Note: every value here is a machine-learned estimate of the named method's result; none was calculated or measured. Some random noise has been added.

The relaxed work of separation (cost per unit area of detaching the film, with the impurity on the more favourable face) for Mo(110) in contact with ZrC(110) across an interface containing C at a coverage of 0.22 ML (remark: this method has passed no lab check, and failed one on pairs that react), according to ML-estimated r2SCAN+rVV10, is about 3.7 J/m^2.
For an extra Sc atom between lattice sites at the V₃Si (A15)/Si(110) interface (remark: an idealized interface), ML-estimated r2SCAN gives the minimum segregation energy (interface minus semiconductor interior, at the most favourable site) as -2.5 eV.
Property: pairing energy for neutral defects (positive means attraction); system: the Cl_i-F_i complex in h-boron nitride; ML-estimated HSE06 value: about 1.8 eV.
With exchange and correlation described by ML-estimated r2SCAN+rVV10, the film-substrate work of separation (including relaxation, with the impurity remaining on the surface where it is more stable) for the Ru(0001)/baddeleyite-type HfO₂(001) boundary decorated with a sheet density of 6.3e14 B atoms per cm² (remark: this method failed a lab check: a work of adhesion's change between two substrates) is about 2.3 J/m^2.
In this work, the impurity-modified work of separation for the Co(0001)/PdCoO₂(011̄2) interface after the addition of N at an areal density of 13.1 nm^-2 (remark: this method has passed no lab check, and failed one on pairs that react) at the ML-estimated r2SCAN+rVV10 level is 1.8 J/m^2.
The ML-estimated HSE06 complex binding energy for neutral pair from neutral constituents (isolated defects minus complex) for Fe on Al's site next to interstitial B in α-Al2O3 (R-3c) is 3.44 eV.
